Estimated by a model fitted to DFT

HfZrO4 in Pc, N on O's site next to Si on Zr's site, an ordered alloy
functional: ML-estimated DFT-HSE06
pair binding energy for (N<sub>O</sub>–Si<sub>Zr</sub>) (q = +2) from N<sub>O</sub> (q = +2) + Si<sub>Zr</sub> (q = 0) (energy cost of separating the pair): 1.7 eV

α-Al<sub>2</sub>O<sub>3</sub>, F<sub>O</sub>-Li<sub>Al</sub> complex
functional: ML-predicted DFT-HSE06
pair binding energy for (F<sub>O</sub>–Li<sub>Al</sub>) (q = +2) from F<sub>O</sub> (q = +1) + Li<sub>Al</sub> (q = +1) (energy cost of separating the pair): 0.37 eV

tetragonal SrTiO<sub>3</sub>, F-on-O substitution paired with an interstitial vanadium atom
functional: surrogate DFT-HSE06
pair binding energy for (F<sub>O</sub>–vanadium<sub>i</sub>) (q = +2) from F<sub>O</sub> (q = +1) + vanadium<sub>i</sub> (q = +1) (energy cost of separating the pair): -0.06 eV

Si, Ge<sub>Si</sub>-Mn<sub>i</sub> complex
functional: ML-DFT-HSE06
pair binding energy for (Ge<sub>Si</sub>–Mn<sub>i</sub>) (q = 0) from Ge<sub>Si</sub> (q = 0) + Mn<sub>i</sub> (q = 0) (energy cost of separating the pair): 0.02 eV

CdTe, La<sub>Cd</sub>-W<sub>Cd</sub> complex
functional: ML-predicted DFT-HSE06
pair binding energy for neutral pair from neutral constituents (energy cost of separating the pair): 0.18 eV

m-ZrO<sub>2</sub>, Ca<sub>Zr</sub>-S<sub>O</sub> complex
functional: ML-DFT-HSE06
pair binding energy for (Ca<sub>Zr</sub>–S<sub>O</sub>) (q = +4) from Ca<sub>Zr</sub> (q = 0) + S<sub>O</sub> (q = +4) (energy cost of separating the pair): 2.81 eV

InP, Ge<sub>In</sub>-Na<sub>In</sub> complex
functional: ML-predicted DFT-HSE06
pair binding energy for Fermi level in the middle of the gap (energy cost of separating the pair): 0.68 eV

monoclinic HfO2 in P21/c, F on O's site next to interstitial Cr
functional: estimated DFT-HSE06
pair binding energy for (F<sub>O</sub>–Cr<sub>i</sub>) (q = +2) from F<sub>O</sub> (q = +1) + Cr<sub>i</sub> (q = +1) (energy cost of separating the pair): -0.17 eV

4H-SiC, B<sub>C</sub>-F<sub>C</sub> complex
functional: estimated DFT-HSE06
pair binding energy for Fermi level in the middle of the gap (energy cost of separating the pair): 1 eV

zircon (ZrSiO<sub>4</sub>), Ge<sub>Si</sub>-Cu<sub>i</sub> complex
functional: ML-estimated DFT-HSE06
pair binding energy for (Ge<sub>Si</sub>–Cu<sub>i</sub>) (q = +2) from Ge<sub>Si</sub> (q = 0) + Cu<sub>i</sub> (q = +2) (energy cost of separating the pair): 0.17 eV

2H-MoS2 in P63/mmc, Re on Mo's site next to W on Mo's site
functional: ML-predicted DFT-HSE06
pair binding energy for (Re<sub>Mo</sub>–W<sub>Mo</sub>) (q = 0) from Re<sub>Mo</sub> (q = 0) + W<sub>Mo</sub> (q = 0) (energy cost of separating the pair): -0.17 eV

alpha-quartz SiO2 in P3221, P on O's site next to Y on Si's site
functional: estimated DFT-HSE06
pair binding energy for (P<sub>O</sub>–Y<sub>Si</sub>) (q = +3) from P<sub>O</sub> (q = +2) + Y<sub>Si</sub> (q = +1) (energy cost of separating the pair): 5.59 eV

2H-WSe<sub>2</sub>, Ge<sub>W</sub>-F<sub>i</sub> complex
functional: ML-predicted DFT-HSE06
pair binding energy for (Ge<sub>W</sub>–F<sub>i</sub>) (q = -2) from Ge<sub>W</sub> (q = -1) + F<sub>i</sub> (q = -1) (energy cost of separating the pair): -0.36 eV

beta-Si<sub>3</sub>N<sub>4</sub> in P6<sub>3</sub>/m, B<sub>Si</sub>-Y<sub>Si</sub> complex
functional: surrogate DFT-HSE06
pair binding energy for Fermi level at the conduction band minimum (energy cost of separating the pair): -0.23 eV

wurtzite AlN in P63mc, In on Al's site next to Li on Al's site
functional: estimated DFT-HSE06
pair binding energy for (In<sub>Al</sub>–Li<sub>Al</sub>) (q = 0) from In<sub>Al</sub> (q = 0) + Li<sub>Al</sub> (q = 0) (energy cost of separating the pair): 0.08 eV

GaAs, C<sub>Ga</sub>-In<sub>Ga</sub> complex
functional: estimated DFT-HSE06
pair binding energy for (C<sub>Ga</sub>–In<sub>Ga</sub>) (q = +1) from C<sub>Ga</sub> (q = +1) + In<sub>Ga</sub> (q = 0) (energy cost of separating the pair): 0.15 eV